Surrogate-model predictions for materials that may not exist (not calculations)

Ga2SbSe4 [P4/nnc], H_i defect
functional: ML-r2SCAN+rVV10 with HSE06 band edges
remark: further charges may be stable
E(1+/0) - E_VBM: 1.22 eV

rubidium cadmium bromide [P63/mmc], Br_i defect
functional: ML-HSE
remark: further charges may be stable
E(1+/0) - E_VBM: 1.44 eV

BiB2O4F [P32], Ir_O defect
functional: ML-HSE
remark: further charges may be stable
E(1+/0) - E_VBM: 2.28 eV

orthorhombic yttrium cobaltite, F_O defect
functional: ML-HSE
remark: further charges may be stable
E(1+/0) - E_VBM: 1.97 eV

Sr3W2O9 [P-3], interstitial O
functional: ML-r2SCAN with HSE06 band edges
remark: further charges may be stable
E(1+/0) - E_VBM: 1.34 eV

ScAlF6 [R-3], Al_i defect
functional: ML-r2SCAN with HSE06 band edges
remark: further charges may be stable
E(1+/0) - E_VBM: 8.14 eV

scandium aluminate [Pnma], Cl_O defect
functional: ML-r2SCAN with HSE06 band edges
remark: further charges may be stable
E(1+/0) - E_VBM: 5.85 eV

Cd2AuGaS4 [I-42m], interstitial Au
functional: ML-r2SCAN+rVV10 with HSE06 band edges
remark: further charges may be stable
E(1+/0) - E_VBM: 1.47 eV

CuTiO2(TeO3) [P-1], O vacancy
functional: ML-DD-RSH-CAM
remark: further charges may be stable
E(1+/0) - E_VBM: 2.87 eV

Cs2RbK6P3 [P-3m1], Cs_K defect
functional: ML-r2SCAN+rVV10 with HSE06 band edges
remark: further charges may be stable
E(1+/0) - E_VBM: 0.23 eV

wurtz-stannite Cu2CdSiSe4, Pm_Cu defect
functional: ML-r2SCAN with HSE06 band edges
remark: further charges may be stable; 4f levels left out
E(1+/0) - E_VBM: 1.35 eV

AgAlZrS4 [Imma], S_i defect
functional: ML-HSE
remark: further charges may be stable
E(1+/0) - E_VBM: 0.44 eV

scandium(III) selenide [C2/m], F_Se defect
functional: ML-HSE
remark: further charges may be stable
E(1+/0) - E_VBM: 1.40 eV

Mg2P2Se6 [R-3], Sb_Se defect
functional: ML-HSE
remark: further charges may be stable
E(1+/0) - E_VBM: 0.81 eV

Ge6As [R-3m], As vacancy
functional: ML-HSE
remark: further charges may be stable
E(1+/0) - E_VBM: 0.10 eV

magnesium metatitanate [R-3], Li_Mg defect
functional: ML-DD-RSH-CAM
remark: further charges may be stable
E(1+/0) - E_VBM: 1.52 eV

Hf2RhIrAs2 [Pm], Te_As defect
functional: ML-HSE
remark: further charges may be stable
E(1+/0) - E_VBM: 0.54 eV

MgZn2Cd3Se6 [R-3], Se_Zn defect
functional: ML-r2SCAN+rVV10 with HSE06 band edges
remark: further charges may be stable
E(1+/0) - E_VBM: 0.51 eV

zirconium orthosilicate [F-43m], Si_i defect
functional: ML-HSE
remark: further charges may be stable
E(1+/0) - E_VBM: 4.78 eV

Bi7InSb8O32 [C2], interstitial In
functional: ML-HSE
remark: further charges may be stable
E(1+/0) - E_VBM: 3.45 eV

Cu2MgTiO4 [P2/c], Cu_i defect
functional: ML-HSE
remark: further charges may be stable
E(1+/0) - E_VBM: 2.14 eV

RaGa2SiS6 [P1], V_Si defect
functional: ML-r2SCAN with HSE06 band edges
remark: further charges may be stable
E(1+/0) - E_VBM: 1.13 eV

zirconium oxide [Pbca], V_Zr defect
functional: ML-r2SCAN with HSE06 band edges
remark: further charges may be stable
E(1+/0) - E_VBM: 1.15 eV

tristrontium tungstate [R-3], Y_Sr defect
functional: ML-HSE
remark: further charges may be stable
E(1+/0) - E_VBM: 3.91 eV

Mg3O(SO4)2 [C2], O_i defect
functional: ML-r2SCAN with HSE06 band edges
remark: further charges may be stable
E(1+/0) - E_VBM: 1.20 eV

Ca6HfO8 [Fm-3m], O_i defect
functional: ML-r2SCAN with HSE06 band edges
remark: further charges may be stable
E(1+/0) - E_VBM: 0.99 eV

Li6Ho(BO3)3 [P21/c], F_O defect
functional: ML-DD-RSH-CAM
remark: further charges may be stable; 4f levels left out
E(1+/0) - E_VBM: 6.91 eV

beryllium sulphide [F-43m], As_S defect
functional: ML-HSE
remark: further charges may be stable
E(1+/0) - E_VBM: 0.65 eV

Sn2TeO5 [R-3m], Zr_Sn defect
functional: ML-HSE
remark: further charges may be stable
E(1+/0) - E_VBM: 1.78 eV

AgScSe2 [Fd-3m], Ag_Se defect
functional: ML-HSE
remark: further charges may be stable
E(1+/0) - E_VBM: 1.21 eV

Sr3Pb2As4 [C2/c], Se on As's site
functional: ML-DD-RSH-CAM
remark: further charges may be stable
E(1+/0) - E_VBM: 0.58 eV

Zr3Sn2Se8 [C2/m], Zr_i defect
functional: ML-r2SCAN+rVV10 with HSE06 band edges
remark: further charges may be stable
E(1+/0) - E_VBM: 0.90 eV